ML-r2SCAN+rVV10 gives cubic KBr (100)/orthorhombic La3TaO7 (001) (remark: this method failed a lab check) an interface separation energy of 0.57 J m⁻².
ML-DFT (r2SCAN) gives the hafnium rhodium sulfide HfRh5S8 (C2/m, No. 12) a room-temperature resistivity of 194 μΩ-cm.